Values estimated by a neural network for materials that may not exist (not simulated directly):

When SiGe(110) contacted by Ta2AlC is calculated with ML-r2SCAN, the specific interfacial energy is 0.6 J/m2. When Ge(100) contacted by Eu is calculated with ML-r2SCAN, the specific interfacial energy is -2.1 J/m2.